Q: What does ML-r2SCAN give for Sn2BiPtAu7 (P42/mcm, #132)?
A: The solar absorptance of an opaque sample is 29.0 %.

Q: What does ML-r2SCAN give for WSc (Pm-3m, #221)?
A: The net magnetic moment μ is 0.004 μB per atom.

Q: What does ML-optB86b-vdW give for cupric selenide (Pmmn, #59)?
A: The total DOS at the Fermi energy is 0.397 per eV per atom.

Task: estimate the ML-r2SCAN result for PdRbSe (P213, #198).
Answer: product of resistivity and mean free path 79 ×10⁻¹⁶ Ω m²

Task: estimate the ML-r2SCAN result for RhMgSn (I4/mmm, #139).
Answer: average interband ε₂ between 800 and 2500 nm 21.0

Task: estimate the ML-r2SCAN result for ZrMo2C2 (Immm, #71).
Answer: imaginary dielectric function ε_2 (interband only) at 1 eV 26.8

Q: What does ML-PBE0 give for strontium silicofluoride (R-3, #148)?
A: The volumetric mass density is 3.22 g/cc.

Task: estimate the ML-r2SCAN+U result for MnVSbO6 (Pbcn, #60) (at 300 K).
Answer: constant-volume heat capacity 2.73 MJ/(m³ K)